Machine-learning estimates, not calculations

Q: What does ML-predicted HSE06 give for Fe in an interstitial position next to a vanadium-for-Si substitution in 4H-SiC in P6₃mc (remark: shallow levels aren't counted)?
A: The transition level above valence band (0/-1) is 2.71 eV.

Task: estimate the ML-estimated HSE06 result for a nearest-neighbor pair of a F_O substitution and beryllium on the zirconium site in monoclinic ZrO2 in P21/c (remark: shallow levels aren't counted).
Answer: energy of the +2/+1 transition above the valence band top 0.54 eV